## Sr2Sn(001) (Pnma) on an AlP(100) (F-43m) substrate
ML-r2SCAN+rVV10 with HSE06 band edges results
band offset VBM(Sr2Sn) − VBM(AlP): 1.65 eV

## rhombohedral SnAl2NiO6 [R3, no. 146]
ML-r2SCAN+U results
effective mass of holes: 7.8 m₀